Compound, Symmetry, Functional, Remark, top zone-centre optical mode [cm^-1]
Bi4SnNb8Sr4O32, "P-1, #2", ML-r²SCAN, without LO-TO splitting, 879
In4CdI6, "P4/mnc, #128", ML-r²SCAN+rVV10, without LO-TO splitting, 151